ML estimates for possibly hypothetical materials:

When P6/mmm ThIr5(11-21) on P-43m Cu3NbSe4(110) is calculated with ML-r2SCAN+rVV10 with HSE06 band edges (remark: this method failed a lab check), the Φ$_{Bn}$ is 0.90 eV.

When VIr on an aluminum nitride (0001) substrate is calculated with ML-r2SCAN with HSE06 band edges (remark: this method failed a lab check), the Φ$_{Bn}$ is 3.17 eV.

When the β-Al$_{0.75}$In$_{0.5}$Ga$_{0.75}$O$_{3}$/β-Al$_{0.25}$In$_{0.25}$Ga$_{1.5}$O$_{3}$ interface, coherently strained to ($\bar{2}$01)-oriented β-Ga$_{2}$O$_{3}$ is calculated with an ML model of a dielectric-dependent hybrid+SOC (remark: this method failed a lab check), the valence band discontinuity ΔE$_{v}$ (positive if higher in β-Al$_{0.75}$In$_{0.5}$Ga$_{0.75}$O$_{3}$) is 0.17 eV.

We ran ML-DFT-r2SCAN on a-ZnO-Lu$_{2}$O$_{3}$-WO$_{3}$ (18.3 mol% Lu$_{2}$O$_{3}$ and 16.6 mol% WO$_{3}$, balance ZnO) (remark: a learned potential made the glass) and found that its DC dielectric constant is 15.0.